These notes report only estimates from a machine-learned model of what the named methods would give, not calculations or measurements. Some random noise has been added.

In the ML-r2SCAN description of the Co(0001)/rock salt-structured TiC(110) stack with nitrogen at a coverage of 1/2 ML between the layers (remark: not checked against measurements), the relaxed work of separation is 3.68 J m⁻².
For the complex binding energy (neutral pair from neutral constituents, positive = bound) for a pair made of a Li interstitial defect and a substitutional Se impurity at the S site in 2H-molybdenum disulphide, the ML-HSE06 value is 0.1 eV.
Next is a vacancy of O next to Sr on Ti's site in anatase TiO2 (I41/amd), where ML-HSE06 puts the binding energy of the complex (positive = bound) for neutral defects at 5.4 eV.
Note that the ML-HSE06 pair binding energy (positive if bound) for neutral pair from neutral constituents for a Na–P defect pair (Na_i–P_Si) in zinc-blende SiGe (F-43m, cubic, chemically ordered alloy) is 0.4 eV.
The entry for interstitial Pd next to interstitial S in β-Ga2O3 (C2/m) records the ML-HSE06 pairing energy (neutral defects, isolated defects minus complex) as 3.2 eV.
For a system consisting of tungsten in an interstitial position next to a substitutional iron impurity in silicon, the ML-HSE06 pairing energy (energy cost of separating the pair) for neutral pair from neutral constituents is about 2.51 eV.
Going by ML-HSE06, the binding energy (positive if they attract) (between neutral defects) for C on S's site next to F on S's site in zinc-blende ZnS (F-43m) should be about 3.5 eV.
For reference, the ML-HSE06 binding energy Eb (> 0 is attractive) for neutral pair from neutral constituents for Mn on Ge's site next to interstitial F in zinc-blende SiGe (F-43m, an ordered alloy) is about 1.03 eV.
Q: What is the ML-r2SCAN segregation energy (final minus initial energy as the dopant leaves the semiconductor interior for the best interface site) for a single tungsten interstitial at the buried interface of Pt7Cu (relaxed from COD 9017665)-covered SiGe(110) (remark: an idealized interface)? A: -2.17 eV.
The binding energy of the complex (> 0 is attractive) for neutral defects that ML-HSE06 assigns to the gold–carbon complex (Au_i–C_O) in rhombohedral LaAlO3 (R-3c, no. 167) is 1.95 eV.
This section concerns an interface holding 13.1 hydrogen atoms per square nanometre between Ru(0001) and HfO2(001) (tetragonal zirconia type) (remark: this method failed a lab check: a work of adhesion's change between two substrates), whose relaxed separation energy per unit area in ML-r²SCAN+rVV10 is 0.5 J m⁻².
For reference, the ML-HSE06 E_b (isolated defects minus complex) for neutral pair from neutral constituents for P on Cd's site next to interstitial Ag in zinc-blende CdTe (F-43m) is 0.8 eV.
The ML-HSE06 data give the binding energy (positive if they attract) (between neutral defects) for Zr on Zn's site next to interstitial Ni in wurtzite ZnO (P63mc) as 1.26 eV.
The entry for the N3V complex in diamond cubic Si (Fd-3m) with the boron interstitial attached (remark: all defects neutral) records the ML-HSE06 interstitial trapping energy as 2.8 eV.
